Estimates only: a machine-learned model predicted what each named method would give, and no value below is a calculation or measurement. Some random noise has been added.

For the binding energy (neutral pair from neutral constituents, positive = bound) for Be on Ga's site next to Be on In's site in InGaZnO4 (P2/m, an ordered alloy), the ML-HSE value is 0.6 eV.
Question: For a substitutional tellurium atom at the interface that Si(111) forms with IrGa (relaxed from COD 1523837) (remark: an idealized interface), what is the segregation energy per atom (most stable interface position minus a position inside the semiconductor) in ML-r²SCAN? Answer: -2.14 eV.
Question: For a vacancy whose nearest neighbours include one As and one Zn in diamond cubic Si, what is the total association energy (energy released when the vacancy and all dopants come together, all species neutral) in ML-HSE? Answer: 3.6 eV.
With exchange and correlation described by ML-r²SCAN, the segregation energy (minimum dopant energy over interface sites minus its energy within the semiconductor) for one phosphorus atom in place of a host Si atom at the interface between Ni₃Ge and Si(111) (remark: an idealized interface) is about -0.27 eV.
Estimated relaxed film-substrate work of separation for ReB₂(112̄0) covered first with 0.42 ML of titanium and then with TiN(001) (remark: this method has passed no lab check, and failed one on pairs that react) (ML-r²SCAN+rVV10): 3.3 J m⁻².
At the ML-r²SCAN level, the interface segregation energy for the S_i defect where Pt₃Ga meets Si(100) (remark: an idealized interface) is -1.8 eV.
For reference, the ML-HSE binding energy (positive if they attract) (between neutral defects) for N on Si's site next to vanadium on Ge's site in zinc-blende SiGe (F-43m, an ordered alloy) is 2.5 eV.
The ML-r²SCAN+rVV10 result for the work of separation (relaxed, with the impurity staying on whichever surface gives the lower energy) of K(110) in contact with TiN(110) across an interface containing chlorine at an areal density of 10.6 nm^-2 (remark: this method has passed no lab check, and failed one on pairs that react) is 0.8 J m⁻².
With ML-r²SCAN, the impurity-modified work of separation for Cu(111) deposited over boron at an areal density of 2.5 nm^-2 on MoO₂(1̄01) (remark: not checked against measurements) is 1.09 J m⁻².
Applied to one copper atom in an interstitial position bound to the Ge3V complex in diamond cubic silicon, ML-HSE gives the trap binding energy (last interstitial only, all species neutral, positive if trapped) as 3.57 eV.
In ML-r²SCAN, the work of separation after relaxation associated with an interface holding sulfur at an areal density of 4.9 nm^-2 between W(110) and α-cristobalite-type SiO₂(101) (remark: not checked against measurements) is 0.0 J m⁻².
Property: dopant segregation energy; system: an interface between TiRh₃ and Si(100) containing interstitial gold (remark: an idealized interface); ML-r²SCAN value: -3.21 eV.
Based on ML-HSE, the pairing energy for neutral pair from neutral constituents (isolated defects minus complex) for the Br-Cr pair (BrGe–CrSi) in zinc-blende SiGe (atomically ordered alloy) is estimated at about 2.2 eV.
